# Surrogate-model predictions for materials that may not exist (not simulated directly)

[ML-r²SCAN+rVV10] δ-ZnCl2(100)/cubic SrZrO3(100) interface (remark: this method failed a lab check): interfacial work of separation = 1.14 J m-2
[ML-r²SCAN+rVV10] R-3m PdCoO2(01-12) on Fm-3m Au(111) (remark: this method failed a lab check): interfacial work of separation = 1.56 J m-2
[ML-r²SCAN+rVV10] cubic BaF2(111)/monoclinic Nb2Se3(10-1) interface (remark: this method failed a lab check): interfacial work of separation = 0.43 J m-2
[ML-r²SCAN+rVV10] cubic LaRu2(110)/rhombohedral KDyS2(10-14) interface (remark: this method failed a lab check): interfacial work of separation = 1.43 J m-2
[ML-r²SCAN+rVV10] fcc Pd(100)/orthorhombic Y3Ge5(011) interface (remark: this method failed a lab check): interfacial work of separation = 3.94 J m-2
[ML-r²SCAN+rVV10] rhombohedral NaLuS2(0001)/orthorhombic Cd2GeAs4(001) interface (remark: this method failed a lab check): interfacial work of separation = 0.38 J m-2
[ML-r²SCAN+rVV10] L10 MnPt(001)/antifluorite Mg2Si(111) interface (remark: this method failed a lab check): interfacial work of separation = 2.34 J m-2
[ML-r²SCAN+rVV10] cubic TiC(100)/trigonal HfSe2(0001) interface, fit 2 (remark: this method failed a lab check): interfacial work of separation = 0.45 J m-2